Machine-learning estimates, not calculations

surrogate HSE06 predicts that substitutional P on the Hf site and Cr at an interstitial site on neighbouring sites in monoclinic HfO2 has a complex binding energy, P_Hf(-2) + Cr_i(-1) → P_Hf–Cr_i(-3) of 2.01 eV.
ML-predicted HSE06 predicts that magnesium at a zirconium site paired with tungsten on the zirconium site in monoclinic ZrO2 (remark: shallow levels aren't counted) has a thermodynamic 0/-1 level above the valence band of 3.4 eV.
ML-HSE06 gives Fe on Al's site next to W on Al's site in wurtzite AlN a binding energy (positive if they attract) (Fe_Al(0) + W_Al(+3) → Fe_Al–W_Al(+3)) of -0.13 eV.
ML-estimated HSE06 predicts that the nearest-neighbour pair of Li at a site normally held by Ge and C on the O sublattice in quartz-type GeO2 has a binding energy (positive if they attract) (C_O(+2) + Li_Ge(-1) → C_O–Li_Ge(+1)) of 6.36 eV.
estimated HSE06 predicts that a missing boron atom paired with a Mn_i interstitial in bulk hexagonal BN has a binding energy (positive if they attract) (v_B(-1) + Mn_i(+1) → v_B–Mn_i(0)) of 5.7 eV.
surrogate r2SCAN predicts that the interstitial Co atom [0] in Ge (diamond-cubic) has a migration barrier of 0.12 eV.
ML-HSE06 gives Sc on Ga's site next to interstitial Cu in β-Ga2O3 a binding energy with pair and constituents neutral of 0.14 eV.
estimated HSE06 predicts that the Cl_C-Li_i pair in 4H-SiC (space group P63mc) has a binding energy (positive if they attract) (Fermi level at the conduction band's bottom) of 1.42 eV.